Approximate values from a learned model for known or invented materials:

BaSr6Ca3 (P-1) was studied in ML-r2SCAN, where its shear modulus equals 6.4 GPa.
Within ML-G0W0 with spin-orbit coupling, SrAgScSe3 (Pnma) is found to have a predicted bandgap energy of 1.94 eV.
Within ML-r2SCAN+rVV10, VMoAs4 (Cm) is found to have a plasma energy of 2.13 eV.
Within ML-r2SCAN, Rb2PbZnO4 (Pc) is found to have a compression modulus of 49.2 GPa.
Within ML-r2SCAN, Ti4MoNi3 (Cmmm) is found to have a predicted bandgap energy of 0.00 eV.
Within ML-r2SCAN+rVV10, Ge2Sn45Te53 glass (remark: a learned potential made the glass) is found to have a dens. of 5.87 g/cc.
Within ML-r2SCAN+rVV10, CaZn2Br6·6H2O (C2/m) is found to have an E_form of -1.22 eV per atom.
a ZrNb3(30-31) slab (P63/mmc) was studied in ML-r2SCAN, where its surface formation energy equals 2.12 J/m^2.
SiAu3 (P42/mnm) was studied in ML-r2SCAN (remark: without LO-TO splitting), where its highest-frequency Γ mode without LO–TO splitting equals 366 cm-1.
Within ML-r2SCAN, Ba4Ir3Fe (Pmm2) is found to have an E_form of -0.12 eV per atom.
amorphous Si16Se23Ga12Te49 was studied in an ML model of a learned potential, where its dens. equals 4.50 g/cc.
O on Cl's site in Mg2ICl3 (R-3m) was studied in ML-HSE06 (remark: further charges may be stable), where its (0/−) CTL above the VBM equals 1.33 eV.
a MgLu2O4(001) slab (Pnma) was studied in ML-r2SCAN+rVV10, where its IP equals 6.16 eV.
Within ML-DD-RSH-CAM, F_{O} in Ti(SeO3)2 (P21/c) (remark: further charges may be stable) is found to have a (+/0) CTL above the VBM of 3.77 eV.
Sb14Se54Si10Te22 glass was studied in ML-r2SCAN with HSE06's shift (remark: a learned potential made the glass; this method failed a lab check), where its predicted optical band gap Eg from the Tauc plot equals 1.10 eV.
Within ML-r2SCAN on a learned potential's paths, Zn hopping between interstitial positions in LaZn (Pm-3m) (path: the easiest) is found to have a migration energy barrier of 0.15 eV.
CsKZn2As2 (Cm) was studied in ML-r2SCAN+rVV10, where its electron band mass equals 0.150 mₑ.
V_{O}^{0} in AsIr2O6 (Pnma) (O-rich limit) was studied in ML-r2SCAN, where its E_f equals 2.29 eV.
Within ML-r2SCAN, the (100) surface of Ba3Sn4P6 (P21/m) is found to have an IP of 3.82 eV.
Zn_{As} in Zn3(AsO4)2 (P21/c) was studied in ML-r2SCAN with HSE06 band edges (remark: further charges may be stable), where its (0/−) CTL above the VBM equals 2.19 eV.
a Ti2Pt9Sn(10-13) slab (P-3m1) was studied in ML-r2SCAN, where its vacuum work function equals 5.08 eV.
Cs2PbGeCl6 (P4mm) (temperature: 300) was studied in ML-r2SCAN+rVV10, where its isotope-pure κph at T = 300 K, averaged over directions (BTE, r2SCAN) equals 0.56 W/m·K.
Within ML-r2SCAN+rVV10, orthorhombic Co2Si(001) on an orthorhombic Ni2Si(001) substrate (remark: this method failed a lab check) is found to have an ideal work of separation of 4.25 J/m^2.
a LaTaCuSi(010) slab (C2/m) was studied in ML-r2SCAN, where its vacuum work function equals 3.01 eV.
2L-YAgP2Se6 was studied in ML-r2SCAN+rVV10 (remark: this method failed a lab check), where its W_sep equals 0.249 J/m^2.
Within ML-r2SCAN+rVV10, Cu3SiS4 (I-42m) is found to have a compression modulus of 96 GPa.
glassy Fe73Hf14Ni13 was studied in ML-r2SCAN (remark: a learned potential made the glass), where its energy of formation ΔEf equals 0.03 eV per atom.
Sn0.56Hf0.18Si0.16In0.1O1.95 glass was studied in ML-r2SCAN (remark: a learned potential made the glass), where its static relative permittivity equals 13.6.
The (100) surface of MgZr2Ga2 (P213) was studied in ML-r2SCAN, where its surface formation energy equals 1.59 J/m^2.
Within ML-r2SCAN with HSE06 band edges, F vacancy in YSiF7 (P21/c) (remark: further charges may be stable) is found to have a (+/0) CTL above the VBM of 7.28 eV.
Within ML-r2SCAN+rVV10, amorphous Zr70Ga30 oxide (remark: a learned potential made the glass) is found to have a dens. of 5.40 g/cc.
Within ML-r2SCAN+rVV10, La0.53Hf0.29Al0.18O1.645 glass (remark: a learned potential made the glass) is found to have a Young's modulus of elasticity of 99 GPa.